Machine-learning estimates, not calculations

surrogate HSE06 gives a nearest-neighbor pair of a V_Sc vacancy and substitutional carbon on the oxygen sublattice in bixbyite Sc2O3 a complex binding energy for total charge +5 of 5.37 eV. ML-estimated HSE06 predicts that a complex of a La atom occupying a Zr site and a Li_i interstitial in baddeleyite (ZrO2) has a binding energy for La_Zr(-1) + Li_i(-1) → La_Zr–Li_i(-2) of 0.11 eV. ML-predicted HSE06 predicts that P on In's site next to Zn on Ga's site in crystalline InGaZnO4, with Ga and Zn ordered in rows has a binding energy (positive if they attract) (P_In(+2) + Zn_Ga(-1) → P_In–Zn_Ga(+1)) of 0.77 eV. surrogate HSE06 predicts that P in place of one O atom beside a Mg_Y substitution in cubic Y2O3 (Ia-3) has a binding energy evaluated at the conduction band's bottom of 0.17 eV.